Surrogate-model predictions

Os(10-10) covered by SrRuO3(010) by ML-r2SCAN+rVV10 => W_sep 3.98 J/m^2